Values estimated by a neural network for real and hypothetical materials:

ThTiO4 [I4_1/a, tetragonal], V_{O}^{0} defect, O-rich by ML-r2SCAN -> formation energy 6.49 eV
Ca2TiSe4 [P2/c, monoclinic], V_{Se}^{0} defect, Se-rich by ML-r2SCAN -> formation energy 2.66 eV
ScMgTi2N [P4/mmm, tetragonal], V_{Sc}^{0} defect, Sc-rich by ML-r2SCAN -> formation energy 2.94 eV
Cs3TlSb2 [Ibam, orthorhombic], V_{Cs}^{0} defect, Cs-rich by ML-r²SCAN+rVV10 -> formation energy 1.69 eV
Mg2Si3Te2O14 [P-31c], neutral Mg vacancy, Mg-rich by ML-r2SCAN -> formation energy 10.89 eV
Li2HgAsS4 [C2/c, monoclinic], V_{S}^{0} defect, S-rich by ML-r2SCAN -> formation energy 0.49 eV
Ir2SbSe2 [C2/m, monoclinic], V_{Se}^{0} defect, Se-rich by ML-r²SCAN+rVV10 -> formation energy 2.81 eV
Na3BiCl6 [C2, monoclinic], V_{Cl}^{0} defect, Cl-rich by ML-r²SCAN+rVV10 -> formation energy 3.27 eV
YMnGeO5 [P-1, triclinic], V_{O}^{0} defect, O-rich by ML-r2SCAN -> formation energy 3.28 eV
C16H19IO3S [P-1, triclinic], V_{O}^{0} defect, O-rich by ML-r2SCAN -> formation energy 2.03 eV
Rb2TiGe3O9 [P6_3/m, hexagonal], V_{O}^{0} defect, O-rich by ML-r2SCAN -> formation energy 3.32 eV
Ca2YNi8Pd [P-42m, tetragonal], V_{Pd}^{0} defect, Pd-rich by ML-r2SCAN -> formation energy 1.63 eV
KRu2As2 [I4/mmm, tetragonal], V_{Ru}^{0} defect, Ru-rich by ML-r²SCAN+rVV10 -> formation energy 0.99 eV
Rb2GeTeS2 [C2/m, monoclinic], V_{S}^{0} defect, S-rich by ML-r²SCAN+rVV10 -> formation energy 1.73 eV
Ag2Au3 [C2/m, monoclinic], V_{Au}^{0} defect, Au-rich by ML-r2SCAN -> formation energy 0.65 eV
Hf4AlC3 [P6_3/mmc, hexagonal], V_{Al}^{0} defect, Al-rich by ML-r2SCAN -> formation energy 2.84 eV
Ti9Tl3V9Te16Se8 [P3m1, trigonal], Vac_{V}^{0} defect, V-rich by ML-r²SCAN+rVV10 -> formation energy 0.99 eV
LaSi2 [Cmcm, orthorhombic], V_{Si}^{0} defect, Si-rich by ML-r2SCAN -> formation energy 0.45 eV
Ba3Ga3Ge2SbO14 [P321, trigonal], V_{Ga}^{0} defect, Ga-rich by ML-r2SCAN -> formation energy 9.33 eV
Mg2NiCuP2 [P-6m2], neutral Ni vacancy, Ni-rich by ML-r2SCAN -> formation energy 0.75 eV
AgInSe2 [I-42d, tetragonal], V_{In}^{0} defect, In-rich by ML-r²SCAN+rVV10 -> formation energy 3.88 eV
CaTi2Te5 [Cm], neutral Ti vacancy, Ti-rich by ML-r²SCAN+rVV10 -> formation energy 3.47 eV
Ca3GaSb3 [Cmce, orthorhombic], V_{Sb}^{0} defect, Sb-rich by ML-r²SCAN+rVV10 -> formation energy 2.20 eV
Co4Ni15Ga [P4/mmm, tetragonal], V_{Ni}^{0} defect, Ni-rich by ML-r2SCAN -> formation energy 1.39 eV